Estimated by a model fitted to DFT

a film of tetragonal MnIr (112) on rhombohedral TlSbTe2 (11-20) was studied in ML-predicted r²SCAN+rVV10 (remark: this method failed a lab check: work of separation), where its work of separation equals 1.96 J/m². a film of tetragonal FePd (001) on cubic HfW2 (100) was studied in ML-predicted r²SCAN+rVV10, where its work of separation equals 5.33 J/m². Within ML-predicted r²SCAN+rVV10, I41/amd Sn(100) on P6322 Ni3N(10-11) is found to have a work of separation of 3.14 J/m². a film of tetragonal Ta2B (001) on cubic ScAl3 (100) was studied in ML-predicted r²SCAN+rVV10, where its work of separation equals 4.18 J/m².